Machine-learning estimates, not calculations

At the ML-r2SCAN+rVV10 level, a film of fluorite-type DyH2(111) on face-centered cubic Pb(110) shows a work of separation of 1 J/m². At the ML-r2SCAN+rVV10 level, a film of hexagonal Zr5Al3C(10-11) on rhombohedral RbLuSe2(10-14) (remark: this method failed a lab check: work of separation) shows a work of separation of 1.2 J/m². According to ML-r2SCAN+rVV10, a film of face-centered cubic Au(111) on mullite-type Bi2Al4O9(010) (remark: this method failed a lab check: work of separation) has a work of separation of 0.38 J/m². According to ML-r2SCAN+rVV10, a film of MAX-phase Zr2InN(0001) on hexagonal AuSn(10-10) has a work of separation of 3.04 J/m². At the ML-r2SCAN+rVV10 level, a film of NaCl-type TbTe(100) on L12 TmIn3(110) shows a work of separation of 1.1 J/m². At the ML-r2SCAN+rVV10 level, a film of tetragonal Nb5Ge3(110) on tetragonal MnIr(110) shows a work of separation of 4.31 J/m². According to ML-r2SCAN+rVV10, P63/mcm Hf5Si3(10-10) on Fm-3m Na2Se(110) (remark: this method failed a lab check: work of separation) has a work of separation of 1.32 J/m². According to ML-r2SCAN+rVV10, the interface between Rh(111) and LiCl(110) (remark: this method failed a lab check: a work of adhesion's change between two substrates) has a work of separation of 0.66 J/m². At the ML-r2SCAN+rVV10 level, a film of hexagonal K3P(10-10) on hexagonal AgCoO2(0001) shows a work of separation of 2.17 J/m². According to ML-r2SCAN+rVV10, Pm-3m SrHg(100) on P63/mcm Hf5Si3(10-10) has a work of separation of 2.29 J/m². At the ML-r2SCAN+rVV10 level, a film of face-centered cubic Pd(111) on L12 PaIr3(110) shows a work of separation of 4.24 J/m². At the ML-r2SCAN+rVV10 level, a film of rhombohedral Sb(01-15) on cubic Laves phase YNi2(111) shows a work of separation of 2.63 J/m². At the ML-r2SCAN+rVV10 level, a film of tetragonal TaRu(110) on cubic CoSi2(111) shows a work of separation of 4.37 J/m². According to ML-r2SCAN+rVV10, Pbcn BiVO4(001) on Immm Li2PdO2(001) has a work of separation of 0.95 J/m². According to ML-r2SCAN+rVV10, a film of hexagonal Hf2S(10-10) on tetragonal AlInAs2(100) [zincblende (110)] (remark: this method failed a lab check: work of separation) has a work of separation of 1.36 J/m². At the ML-r2SCAN+rVV10 level, a film of D8m W5Si3(100) on orthorhombic WP2(010) shows a work of separation of 2.38 J/m². According to ML-r2SCAN+rVV10, a film of tetragonal Hf2Si(101) on rhombohedral RbHoO2(10-14) (remark: this method failed a lab check: work of separation) has a work of separation of 1.49 J/m². At the ML-r2SCAN+rVV10 level, a film of tetragonal FePt(101) on monoclinic ZrTe3(001) shows a work of separation of 1.19 J/m². At the ML-r2SCAN+rVV10 level, P63/mmc Nb2GaC(0001) on Pm-3m RuAl(100) shows a work of separation of 6.14 J/m². According to ML-r2SCAN+rVV10, a film of cubic HoTl(110) on cubic RbI(110) (remark: this method failed a lab check: work of separation) has a work of separation of 0.53 J/m². According to ML-r2SCAN+rVV10, a film of tetragonal PdHg(101) on tetragonal TiAl3(101) has a work of separation of 2.82 J/m². At the ML-r2SCAN+rVV10 level, a film of cubic Laves phase LuIr2(110) on cubic FeNi3(110) shows a work of separation of 4.08 J/m². At the ML-r2SCAN+rVV10 level, a film of tetragonal SrGa4(112) on tetragonal ThOS(001) (remark: this method failed a lab check: work of separation) shows a work of separation of 0.68 J/m². According to ML-r2SCAN+rVV10, a film of ReO3-type ScF3(110) on β-ZrMo2O8(001) has a work of separation of 0.93 J/m².